crystal  space group  functional  maximum longitudinal piezoelectric voltage coefficient [mV m/N]
SbO(PO4)  P212121  ML-DFT-r2SCAN  7
CoVGdF₆  P3  ML-r²SCAN+U+rVV10 and HSE06  80